Surrogate-model predictions

{"formula": "film of Pm-3m MgAu(100) on I4/mcm W5Si3(110)", "xc": "estimated r2SCAN+rVV10", "ideal work of separation (W_sep) [J/m^2]": 3.06}
{"formula": "film of Fm-3m Au(110) on Pbam Ca2SnO4(010)", "xc": "estimated r2SCAN+rVV10", "remark": "this method failed a lab check: work of separation", "ideal work of separation (W_sep) [J/m^2]": 1.29}
{"formula": "Sr(001) bonded to zircon-structured ZrSiO4(101)", "xc": "estimated r2SCAN+rVV10", "remark": "this method failed a lab check: a work of adhesion's change between two substrates", "separation work [J/m^2]": 1.39}
{"formula": "film of Pnma CaH2(001) on Pnma SrY2O4(100)", "xc": "estimated r2SCAN+rVV10", "ideal work of separation (W_sep) [J/m^2]": 1.23}
{"formula": "film of Pm-3m CoGa(110) on C2/m Pt3Si(10-1)", "xc": "estimated r2SCAN+rVV10", "ideal work of separation (W_sep) [J/m^2]": 3.04}
{"formula": "film of Ccce AuSn4(001) on I4/mmm In(101)", "xc": "estimated r2SCAN+rVV10", "ideal work of separation (W_sep) [J/m^2]": 0.97}
{"formula": "I4/mmm WSi2(001) on Pnma SrGd2O4(001)", "xc": "estimated r2SCAN+rVV10", "remark": "this method failed a lab check: work of separation", "ideal work of separation (W_sep) [J/m^2]": 1.68}
{"formula": "film of P4/mmm SrNb4O6(001) on Pm-3m TbHg(100)", "xc": "estimated r2SCAN+rVV10", "ideal work of separation (W_sep) [J/m^2]": 2.32}
{"formula": "film of Pnma GaO2H(100) on Fm-3m PbSe(111)", "xc": "estimated r2SCAN+rVV10", "ideal work of separation (W_sep) [J/m^2]": 0.26}
{"formula": "film of R-3m SrUO4(01-12) on I4/mmm Bi2O2Se(101)", "xc": "estimated r2SCAN+rVV10", "ideal work of separation (W_sep) [J/m^2]": 0.5}
{"formula": "film of I4/mmm Mn2Au(001) on Pm-3m ZrRu(110)", "xc": "estimated r2SCAN+rVV10", "ideal work of separation (W_sep) [J/m^2]": 3.56}
{"formula": "Au(001) bonded to rutile-structured RuO2(110)", "xc": "estimated r2SCAN+rVV10", "remark": "this method has passed no lab check, and failed one on pairs that react", "separation work [J/m^2]": 1.35}
{"formula": "film of Fd-3m ScNi2(100) on Pm-3n V3Sb(110)", "xc": "estimated r2SCAN+rVV10", "ideal work of separation (W_sep) [J/m^2]": 4.84}
{"formula": "P63/mmc Tm(0001) on Im-3m W(100)", "xc": "estimated r2SCAN+rVV10", "ideal work of separation (W_sep) [J/m^2]": 3.91}
{"formula": "Fm-3m NbN(100) on I41/amd WB(112)", "xc": "estimated r2SCAN+rVV10", "ideal work of separation (W_sep) [J/m^2]": 3.34}
{"formula": "film of Pa-3 MgSe2(100) on Pm-3m RbCaF3(100)", "xc": "estimated r2SCAN+rVV10", "ideal work of separation (W_sep) [J/m^2]": 0.57}
{"formula": "Pm-3m FeCo(110) on Im-3m Li(111)", "xc": "estimated r2SCAN+rVV10", "ideal work of separation (W_sep) [J/m^2]": 2.29}
{"formula": "film of Pm-3m HoRh(111) on Fd-3m LaRu2(111)", "xc": "estimated r2SCAN+rVV10", "ideal work of separation (W_sep) [J/m^2]": 3.12}
{"formula": "P21/c Pd7Se2(001) on P-4m2 InGaAs2(112) [zincblende (110)]", "xc": "estimated r2SCAN+rVV10", "remark": "this method failed a lab check: work of separation", "ideal work of separation (W_sep) [J/m^2]": 2.01}
{"formula": "film of P213 RhSi(100) on R-3m PdCoO2(01-12)", "xc": "estimated r2SCAN+rVV10", "ideal work of separation (W_sep) [J/m^2]": 2.01}
{"formula": "Fm-3m TbAs(100) on Pm-3m TmMg(100)", "xc": "estimated r2SCAN+rVV10", "ideal work of separation (W_sep) [J/m^2]": 2.2}
{"formula": "Im-3m Na(100) on Im-3 IrAs3(100)", "xc": "estimated r2SCAN+rVV10", "remark": "this method failed a lab check: work of separation", "ideal work of separation (W_sep) [J/m^2]": 1.53}
{"formula": "film of P63/mmc Ti2AlN(0001) on I-42d ZnSnSb2(110)", "xc": "estimated r2SCAN+rVV10", "remark": "this method failed a lab check: work of separation", "ideal work of separation (W_sep) [J/m^2]": 2.81}
{"formula": "P63/mmc Tl(0001) on P42/nmc ZrO2(001)", "xc": "estimated r2SCAN+rVV10", "remark": "this method failed a lab check: work of separation", "ideal work of separation (W_sep) [J/m^2]": 0.46}
{"formula": "Pb(111) on SrF2(111) (fluorite structure)", "xc": "estimated r2SCAN+rVV10", "remark": "this method failed a lab check: a work of adhesion's change between two substrates", "separation work [J/m^2]": 0.25}
{"formula": "film of I4/mcm V5Si3(100) on P-6m2 NbN(10-10)", "xc": "estimated r2SCAN+rVV10", "ideal work of separation (W_sep) [J/m^2]": 3.87}
{"formula": "film of I4/m Nb4N5(001) on Im-3m Cr(100)", "xc": "estimated r2SCAN+rVV10", "ideal work of separation (W_sep) [J/m^2]": 2.53}
{"formula": "film of Cmcm BaPd(010) on Pm-3m HfRu(100)", "xc": "estimated r2SCAN+rVV10", "ideal work of separation (W_sep) [J/m^2]": 2.38}
{"formula": "film of Fd-3m Ti2C(111) on Pnma PtSi(100)", "xc": "estimated r2SCAN+rVV10", "ideal work of separation (W_sep) [J/m^2]": 4.56}
{"formula": "film of Pm-3m MgAu(110) on P63/mcm Sc5Si3(10-10)", "xc": "estimated r2SCAN+rVV10", "ideal work of separation (W_sep) [J/m^2]": 2.49}
{"formula": "film of Fm-3m Co2FeAl(110) on P-43m Cu3TaSe4(110)", "xc": "estimated r2SCAN+rVV10", "remark": "this method failed a lab check: work of separation", "ideal work of separation (W_sep) [J/m^2]": 1.29}
{"formula": "film of Pmc21 ScAlN2(100) [wurtzite (11-20)] on Pnma SrZnO2(001)", "xc": "estimated r2SCAN+rVV10", "ideal work of separation (W_sep) [J/m^2]": 2.19}